Machine-learned estimates follow: all values approximate what the named method would give, and none is a calculation or measurement. Some random noise has been added.

The predicted dopant segregation energy (best interface site relative to the semiconductor interior, negative if the interface is preferred) for substitutional Se located at the Si(111)/La4Rh3 boundary (remark: an idealized interface), using ML-predicted r2SCAN, is -2.52 eV.
For the Cu_i–Au_i center in zinc-blende ZnS (F-43m), the pair binding energy (positive = bound) for neutral defects at the ML-predicted HSE06 level of theory is 1.4 eV.
In the ML-predicted r²SCAN+rVV10 description of the Tl(0001)/TaSi2(10-11) interface with S impurities at 3.4e14 cm⁻² (remark: this method has passed no lab check, and failed one on pairs that react), the relaxed work of adhesion is 1.0 J/m2.
For PbF2(111) coated with CuPd(110), with 13.3 atoms of Cl per square nanometre at the boundary (remark: this method failed a lab check: a work of adhesion's change between two substrates), the relaxed film-substrate work of separation at the ML-predicted r²SCAN+rVV10 level of theory is 0.6 J/m2.
What does ML-predicted r²SCAN+rVV10 give for the relaxed separation work (lower of the values for leaving the impurity on the film or on the substrate) of Bi(0001) on bixbyite-type In2O3(110) with 10.3 S atoms per square nanometre trapped beneath the film (remark: this method failed a lab check: a work of adhesion's change between two substrates)? 0.6 J/m2.
We consider a single Cr interstitial at the boundary between Si(100) and a film of NbC (rock salt) (remark: an idealized interface), for which the ML-predicted r2SCAN segregation energy (best interface site versus semiconductor bulk, negative values favour pile-up) is about -2.6 eV.
ML-predicted r2SCAN puts the segregation energy (dopant energy at the best interface site minus that inside the semiconductor) for the Te_Ge substitutional defect at an interface site in the Pd2Si/Ge(111) stack (remark: an idealized interface) at -1.78 eV.
The ML-predicted HSE06 value of the association energy for neutral defects (energy released on pairing) for C at an interstitial site next to vanadium on the Si site in zinc blende SiGe (ordered alloy) is 2.6 eV.
Applied to the tantalum-carbon pair (Ta_In–C_O) in bixbyite In2O3 (Ia-3), ML-predicted HSE06 gives the binding energy of the complex (isolated defects minus complex) for neutral defects as 1.3 eV.
